# Neural-network predictions for possibly hypothetical materials

compound & space group & functional & CB spin-splitting coefficient α [eV Å] \\
\hline
ZnGa2O2S2 & No. 1 & ML-r2SCAN with spin–orbit coupling & 0.0831 \\
In2Te2O & No. 9 & ML-r2SCAN with spin–orbit coupling & 0.6300 \\
KMgRhF6 & No. 61 & ML-r2SCAN with spin–orbit coupling & 0.0000 \\
lanthanum sesquitelluride & No. 70 & ML-r2SCAN with spin–orbit coupling & 0.0000 \\